Machine-learning estimates, not calculations

crystal & case & functional & binding energy (positive if they attract) (Na_Hf(-3) + v_O(0) → Na_Hf–v_O(-3)) [eV] \\
\hline
baddeleyite-type hafnium(IV) oxide & vacancy–sodium defect pair ($\mathrm{V_{O}}$–$\mathrm{Na_{Hf}}$) & ML-estimated HSE06 & 0.26 \\